Properties predicted by machine learning for known or invented materials.

amorphous Se₀.₄₇Zn₀.₃Ge₀.₂₃ by ML-r2SCAN (remark: a learned potential made the glass) => εs 15.4
amorphous C51W49 oxide by ML-r2SCAN (remark: a learned potential made the glass) => εs 8.7
amorphous In66Zn26Se8 oxide by ML-r2SCAN (remark: a learned potential made the glass) => εs 15.2
amorphous Al₀.₄₆Nb₀.₄₂La₀.₀₆Si₀.₀₆Ox by ML-r2SCAN (remark: a learned potential made the glass) => εs 14.1
amorphous Ga₀.₈₅Zn₀.₀₈Sn₀.₀₇Ox by ML-r2SCAN (remark: a learned potential made the glass) => εs 11.7
amorphous silicon yttrium calcium oxynitride (Si₀.₆₇Y₀.₁₇Ca₀.₁₆O₀.₇₃₆N₀.₆₇₉) by ML-r2SCAN (remark: a learned potential made the glass) => εs 10.5
amorphous Sn₀.₄Mg₀.₃₃Bi₀.₂₇Ox by ML-r2SCAN (remark: a learned potential made the glass) => εs 16.8
amorphous La59Sr23Zn18 oxide by ML-r2SCAN (remark: a learned potential made the glass) => εs 21.3
amorphous Se₀.₄₆Ge₀.₂₁Te₀.₁₈S₀.₁₅ by ML-r2SCAN (remark: a learned potential made the glass) => εs 9.9
amorphous Hf₀.₄₆Sr₀.₄₃Al₀.₀₆Zr₀.₀₅Ox by ML-r2SCAN (remark: a learned potential made the glass) => εs 15.1
amorphous Si₀.₆₈B₀.₂₅Al₀.₀₇Ox by ML-r2SCAN (remark: a learned potential made the glass) => εs 3.80
amorphous Nb89Ga7Ti4 oxide by ML-r2SCAN (remark: a learned potential made the glass) => εs 22.7
amorphous lanthanum boron aluminum oxide (Al/(La+B+Al) = 0.12, B/(La+B+Al) = 0.11) by ML-r2SCAN (remark: a learned potential made the glass) => εs 22.8
amorphous La56Ta44 oxide by ML-r2SCAN (remark: a learned potential made the glass) => εs 21.6
amorphous Zr₀.₇₃Hf₀.₁₉Pb₀.₀₈Ox by ML-r2SCAN (remark: a learned potential made the glass) => εs 23.3
amorphous Te₀.₇₃Ge₀.₁₂As₀.₀₈In₀.₀₇ by ML-r2SCAN (remark: a learned potential made the glass) => εs 29.1